Machine-learned estimates follow: all values approximate what the named method would give, and none is a calculation or measurement. Some random noise has been added.

The estimated HSE06 prediction for the binding energy (energy released when two neutral defects form a neutral pair) of the nearest-neighbour pair of one Mo atom in an interstitial position and an interstitial Cu atom in germanium is about 0.6 eV.
For the stepwise interstitial binding energy of the H interstitial trapped by a vacancy whose nearest neighbours include one Be in Si (remark: all defects neutral), estimated HSE06 yields about 2.4 eV.
With exchange and correlation described by estimated r2SCAN, the segregation energy (dopant energy at the best interface site minus that inside the semiconductor) for one In atom in place of a host Si atom located at the Si(001)/Ni3Ge boundary (remark: an idealized interface) is -1.11 eV.
What does estimated HSE06 give for the attachment energy (one extra neutral interstitial joining a neutral cluster, positive if bound) of the defect in germanium made by adding interstitial Pd to the dopant-decorated vacancy Se4V? about 1.2 eV.
Based on estimated r2SCAN, the separation energy per unit area (after relaxation, impurity kept on the side that minimizes the energy) for YF3(010) (β-YF3 structure) covered first with 0.56 ML of S and then with TiAl(101) (remark: not checked against measurements) is estimated at about 0.1 J/m2.
In the estimated HSE06 description of the Sc interstitial held at a cluster of one B substituted next to a vacancy in silicon (remark: all defects neutral), the binding energy of the added interstitial is 4.1 eV.
Applied to interstitial O at the plane of contact between amorphous Mg0.8Al0.2O1.1 and Si(001) (remark: an idealized interface; a learned potential made the glass), estimated r2SCAN gives the segregation energy (negative when the best interface site is more stable than a site inside the semiconductor) as -0.61 eV.
The predicted interfacial work of separation (both surfaces relaxed, impurity retained by the one that binds it more strongly) for In(101) on Sr-ended SrVO3(001) (cubic perovskite structure) with 2.7 Ti atoms per square nanometre between them (remark: this method has passed no lab check, and failed one on pairs that react), using estimated r2SCAN+rVV10, is 0.92 J/m².
The estimated HSE06 data give the trap binding energy (last interstitial only, all species neutral, positive if trapped) for a vacancy whose nearest neighbours include one Sb in silicon after capturing an extra Cl atom between lattice sites as about 3.4 eV.
Next is the nearest-neighbour pair of one Ti atom in place of a host Si atom and one F atom in place of a host C atom in SiC (P63mc), where estimated HSE06 puts the neutral binding energy (referenced to the two isolated neutral defects, positive if pairing is favoured) at 2.0 eV.
Method: estimated HSE06; property: neutral-state binding energy; structure: the nearest-neighbour configuration of an interstitial Nb atom and substitutional Re on the Si site in Si (Fd-3m); value: 2.15 eV.
The segregation energy (minimum dopant energy over interface sites minus its energy within the semiconductor) that estimated r2SCAN assigns to Sc at an interstitial site at the interface of TaS2 on Si(001) (remark: an idealized interface) is -5.0 eV.
Evaluating the neutral binding energy (referenced to the two isolated neutral defects, positive if pairing is favoured) for C occupying one Al site and the Br-on-N substitution in adjacent positions in the wurtzite AlN lattice with estimated HSE06 gives 2.4 eV.
Estimated HSE06 | germanium containing the Cr_i defect attached to a vacant site bordered by two S in substitutional positions | sequential binding energy (energy with which the preformed neutral cluster holds one further neutral interstitial) | 2.9 eV
Result for the Al_i defect immediately neighbouring interstitial N in GeO2 (P42/mnm), estimated HSE06 level, pair dissociation energy (energy needed to split the neutral pair into isolated neutral defects): 3.7 eV.
